crystal; space group; case; method; remark; result
amorphous 93TiO2–7Nb2O5 (mol%); -; -; ML-r²SCAN with HSE06's shift; "a learned potential made the glass; this method failed a lab check"; predicted Tauc gap 4.00 eV
amorphous 80.4SiO2–11.7Ta2O5–7.8TiO2 (mol%); -; -; an ML model of a learned potential; -; density 3.24 g/cm³
Cr4ZrN5; I4/m, no. 87; -; ML-r2SCAN meta-GGA; -; formation energy -1.02 eV per atom
monolayer α-In2Se3 (tetrahedral In down) on Td-MoTe2; -; -; ML-r²SCAN+rVV10 with HSE06 band edges; this method failed a lab check; electron barrier 0.81 eV
F-43m AlP(110) on Fm-3m CaTe(100); -; -; ML-r²SCAN+rVV10 with HSE06 band edges; -; valence offset (film less substrate) -0.68 eV
GdCrOS2; C2/m; -; ML-HSE06 hybrid DFT; -; predicted band gap 1.42 eV
Zr; P63/mmc, no. 194; dilute Al solute; ML-r2SCAN meta-GGA; -; heat of solution from its element -0.83 eV
LaSc2Ag3Sb4As2; P-62m, no. 189; -; ML-r2SCAN meta-GGA; -; predicted band gap 0.00 eV
Mo(110) on PtSi(011) (MnP structure); -; -; ML-r²SCAN+rVV10; this method failed a lab check; work of separation 3.74 J/m²
P-4m2 AlInP2(100) [zincblende (110)] on Pm-3m LaAlO3(110); -; -; ML-r²SCAN+rVV10; this method failed a lab check; work of separation 1.76 J/m²
a-Ga40In20Se40; -; -; ML-r²SCAN+rVV10; a learned potential made the glass; formation energy -0.38 eV/atom
Sr2WO4S; Pna21, no. 33; (110) face; ML-r2SCAN meta-GGA; -; surface energy 0.57 J/m²
SrHfTe3; Pnma, no. 62; -; ML-r2SCAN meta-GGA; -; shear modulus 21.4 GPa
HoCuO2; P21/c, no. 14; antisite Cu on the Ho sublattice, in the growth regime where the defect forms most readily; ML-r²SCAN with HSE06 band edges; further charges may be stable; formation energy with Fermi level in mid gap 0.41 eV
TbAs (100) on BaMg2Sb2 (0001); -; -; ML-r²SCAN+rVV10; this method failed a lab check; work of separation 0.93 J/m²
AlAs0.5Sb0.5/In0.5625Al0.4375As on In0.25Al0.75As(001); -; -; ML-HSE06 + spin-orbit coupling; this method failed a lab check; electron barrier from the first layer into the second -0.30 eV